Calculated results with some random noise added

When Si replacing Hf adjacent to a missing O atom in hafnium zirconate in Pc (ordered alloy) is calculated with approximate DFT-HSE06, the association energy (> 0 is attractive) for Si_Hf^{×} + v_O^{×} -> (Si_Hf-v_O)^{×} is 0.97 eV.
When C replacing O adjacent to Y replacing Al in alpha-aluminum(III) oxide is calculated with approximate DFT-HSE06, the association energy (> 0 is attractive) for neutral defects is 0.25 eV.